# Machine-learning estimates for materials that may not exist (not simulated directly)

cubic RbH(100)/rhombohedral NaErS2(10-14) by ML-r2SCAN+rVV10 with HSE06 band edges (remark: 4f levels left out) => conduction band offset (film relative to the substrate) 0.12 eV
trigonal CaI2(0001)/rhombohedral Bi2Te2Se(0001) by ML-r2SCAN+rVV10 with HSE06 band edges => conduction band offset (film relative to the substrate) 2.47 eV
cubic LiBr(100)/orthorhombic Bi2TeO6(010) by ML-r2SCAN+rVV10 with HSE06 band edges => conduction band offset (film relative to the substrate) 3.66 eV
B1 CdO(100)/tetragonal AlInP2(001) [zincblende (100)] by ML-r2SCAN+rVV10 with HSE06 band edges => conduction band offset (film relative to the substrate) -2.52 eV
Fm-3m KI(100) on Pa-3 RuTe2(100) by ML-r2SCAN+rVV10 with HSE06 band edges => conduction band offset (film relative to the substrate) 2.76 eV
matlockite-type CaHBr(001)/cubic ZnAl2O4(100) by ML-r2SCAN+rVV10 with HSE06 band edges => conduction band offset (film relative to the substrate) 0.67 eV
rhombohedral Th3N4(0001)/brownmillerite Ca2Al2O5(010) by ML-r2SCAN+rVV10 with HSE06 band edges => conduction band offset (film relative to the substrate) -0.79 eV
C2/c CaGa4O7(20-1) on Fd-3m Si(100), fit 3 by ML-r2SCAN+rVV10 with HSE06 band edges => conduction band offset (film relative to the substrate) 0.09 eV
P63mc AlN(11-20) on Im-3 CoSb3(110), fit 2 by ML-r2SCAN+rVV10 with HSE06 band edges => conduction band offset (film relative to the substrate) 2.30 eV
P21/m HfSe3(001) on Pm-3m Ca3SnO(110) by ML-r2SCAN+rVV10 with HSE06 band edges => conduction band offset (film relative to the substrate) -0.38 eV
4H-CdBr2(0001) [4H polytype]/rhombohedral AlF3(10-14) by ML-r2SCAN+rVV10 with HSE06 band edges => conduction band offset (film relative to the substrate) -1.12 eV
trigonal Te(10-10)/cubic Ca3SnO(100) by ML-r2SCAN+rVV10 with HSE06 band edges => conduction band offset (film relative to the substrate) -0.49 eV